Estimated by a model fitted to DFT

[ML-estimated r²SCAN+rVV10] P4/mmm MnPt(001) on R-3m Bi(0001): separation work = 1.67 J m-2
[ML-estimated r²SCAN+rVV10] P63/m Nb3S4(10-10) on P42/mnm ZnF2(110) (remark: this method failed a lab check: work of separation): separation work = 1.18 J m-2
[ML-estimated r²SCAN+rVV10] Pm-3m TbHg(100) on I4/mmm Ca2ZnN2(001) (remark: this method failed a lab check: work of separation): separation work = 2.38 J m-2
[ML-estimated r²SCAN+rVV10] I4/mmm In(110)/P63/mmc Cd(10-11) interface: separation work = 1.12 J m-2
[ML-estimated r²SCAN+rVV10] Fm-3m Th(111)/I4/mcm V5Si3(101) interface: separation work = 3.14 J m-2
[ML-estimated r²SCAN+rVV10] P-6m2 NbN(10-12) on Im-3m Ir3Ge7(100): separation work = 3.97 J m-2
[ML-estimated r²SCAN+rVV10] Cmcm YGe(010) on Cmc21 Cs2Se3(010) (remark: this method failed a lab check: work of separation): separation work = 1.4 J m-2
[ML-estimated r²SCAN+rVV10] P21/m TiS3(001)/F-43m AlSb(110) interface: separation work = 0.39 J m-2
[ML-estimated r²SCAN+rVV10] Pnma Ni2Si(101) on Pbcn W2C(010): separation work = 4.59 J m-2
[ML-estimated r²SCAN+rVV10] Cmcm NiB(010) on P63/mmc Ti3Al(10-10): separation work = 3.92 J m-2
[ML-estimated r²SCAN+rVV10] P6/mmm YCo5(11-21)/P63mc CdS(10-10) interface (remark: this method failed a lab check: work of separation): separation work = 1.8 J m-2
[ML-estimated r²SCAN+rVV10] Fm-3m VN(100)/Pbcn AlTaO4(010) interface (remark: this method failed a lab check: work of separation): separation work = 1.15 J m-2